Estimated by a model fitted to DFT

## Fm-3m Au(110) on P21/c Sr2B2O5(001)
estimated r2SCAN+rVV10 results
remark: this method failed a lab check: work of separation
W_sep: 0.71 J/m^2

## YPt2(110) on NbSi2(10-10)
estimated r2SCAN+rVV10 results
W_sep: 4.11 J/m^2

## PrMg2(110) on Mg3P2(110)
estimated r2SCAN+rVV10 results
remark: this method failed a lab check: work of separation
W_sep: 1.72 J/m^2

## hexagonal C(0001) on Ti2AlN(0001)
estimated r2SCAN+rVV10 results
W_sep: 2.11 J/m^2

## NbO(100) on CsAgO(110)
estimated r2SCAN+rVV10 results
remark: this method failed a lab check: work of separation
W_sep: 2.38 J/m^2

## LaCd(100) on ScPO4(110)
estimated r2SCAN+rVV10 results
remark: this method failed a lab check: work of separation
W_sep: 1.18 J/m^2

## Pm-3m LaSn3(111) on Fm-3m Ag(111)
estimated r2SCAN+rVV10 results
W_sep: 1.63 J/m^2

## P63/mmc La(0001) on Fm-3m NbN(100)
estimated r2SCAN+rVV10 results
W_sep: 2.38 J/m^2

## HfMo2(111) on AcCl3(10-10)
estimated r2SCAN+rVV10 results
remark: this method failed a lab check: work of separation
W_sep: 0.96 J/m^2

## Nb(110) on CaAl4O7(110)
estimated r2SCAN+rVV10 results
remark: this method failed a lab check: work of separation
W_sep: 2.12 J/m^2

## ThN(100) on CaTi2O4(001)
estimated r2SCAN+rVV10 results
W_sep: 1.59 J/m^2

## film of Cd(0001) on Sn-ended CaSnO3(010) (orthorhombic perovskite structure)
estimated r2SCAN+rVV10 results
remark: this method failed a lab check: a work of adhesion's change between two substrates
W_sep: 1 J/m^2